Surrogate-model predictions

Within ML-estimated HSE06, Lu on Hf's site next to O on Hf's site in monoclinic HfO2 (space group P21/c) is found to have a binding energy (positive if they attract) (Lu_Hf(-1) + O_Hf(-1) → Lu_Hf–O_Hf(-2)) of 0.32 eV.
Within ML-predicted HSE06, the Hf–S complex (Hf(Zn)–S(O)) in zinc oxide (ZnO) is found to have a binding energy (positive if they attract) (Hf_Zn(+2) + S_O(0) → Hf_Zn–S_O(+2)) of -0.25 eV.
Within surrogate HSE06, S on O's site next to interstitial Zr in monoclinic ZrO2 (space group P21/c) (remark: shallow levels aren't counted) is found to have a transition level above valence band (-1/-2) of 5.07 eV.
The Te–Si complex (Te(C)–Siᵢ) in 4H-silicon carbide was studied in estimated HSE06, where its binding energy (positive if they attract) (Te_C(0) + Si_i(-1) → Te_C–Si_i(-1)) equals 1.42 eV.
Within surrogate HSE06, Mo diffusing interstitially in corundum aluminum oxide (charge state +1) is found to have a migration barrier of 2.92 eV.
Within ML-HSE06, the Fe–Ti complex (Fe(Ga)–Ti(Ga)) in monoclinic gallium(III) oxide is found to have a binding energy (positive if they attract) (Fe_Ga(+1) + Ti_Ga(+1) → Fe_Ga–Ti_Ga(+2)) of -0.23 eV.
Within ML-estimated HSE06, the B–Ca complex (B(Si)–Ca(Si)) in α-quartz silica is found to have a binding energy (positive if they attract) (Fermi level at the valence band's top) of 1.76 eV.
Within ML-predicted HSE06, the Cl–Cl complex (Cl(N)–Cl(N)) in gallium nitride (GaN) (remark: shallow levels aren't counted) is found to have a transition level below conduction band (+2/0) of 0.11 eV.
The Co–Mn complex (Coᵢ–Mnᵢ) in silicon (Si) was studied in surrogate HSE06, where its binding energy (positive if they attract) (Co_i(0) + Mn_i(0) → Co_i–Mn_i(0)) equals 0.75 eV.